Rough figures, taken from calculations and perturbed at random.

Approximate r2SCAN with HSE06 band edges φBp for ErGa3 on InP(110) (remark: this method failed its lab check; 4f levels left out): 1.3 eV.
Question: For a MoTe2/MoSe2 heterobilayer (remark: this method failed a lab check: barrier for holes), what is the valence band offset Ev(bottom layer) − Ev(top layer) in approximate r2SCAN+rVV10 with HSE06 band edges? Answer: about -0.3 eV.
With exchange and correlation described by approximate r2SCAN, the trap level Et − Ev (+/-) for substitutional Nb on the Hf site complexed with the O self-interstitial in monoclinic hafnium dioxide (P21/c, monoclinic) (remark: Nb_Hf–O_i(+1) is lower with its parts further apart) is 1.5 eV.
The approximate HSE06 number for the impurity energy difference (Al0.5Ga0.5As bulk minus GaAs bulk) of In in place of Al or Ga at the interface of Al0.5Ga0.5As on GaAs(001) (1.56×10¹⁴ per cm²) is -0.02 eV.
In the approximate r2SCAN+rVV10 with HSE06 band edges description of a LaOCl/ZrS3 heterobilayer (remark: this method failed a lab check: barrier for holes), the valence band offset Ev(bottom layer) − Ev(top layer) is about 2.1 eV.
With exchange and correlation described by approximate r2SCAN, the free energy of grain boundary segregation for Cl in Cu at 650 K is about -0.98 eV.
Going by approximate r2SCAN, the energy with respect to the main interfacial site when substituting for gallium in the fourth atomic layer of GaAs for substitutional Be on the Ga or In site at the In0.5Ga0.5P/GaAs(001) heterointerface (2D concentration of 1.56×10¹⁴ atoms per cm²) should be -0.1 eV.
If you need the segregation energy normalised per defect for a Σ9(114) grain boundary in Mo with O in hole 1 and O in hole 3, approximate r2SCAN (VASP, on a learned potential's structure, cutoff ev: 450, mesh ang: 32, semicore: True) gives -2.1 eV.
For substitutional N on the O site complexed with substitutional Sc on the Hf site in monoclinic hafnium dioxide (P21/c, monoclinic) (remark: N_O–Sc_Hf(+4) has rearranged away from the named sites; N_O–Sc_Hf(+3) has rearranged away from the named sites), the approximate HSE06 trap level Et − Ev (4+/3+) is 1.61 eV.
